# Properties predicted by machine learning for materials that may not exist (not calculations)

[an ML model of a dielectric-dependent hybrid + SOC] AgTaO3/PbSnO3 on Sr0.5Pb0.5HfO3(001) (remark: this method failed a lab check): barrier height for electrons going from AgTaO3 to PbSnO3 = -0.20 eV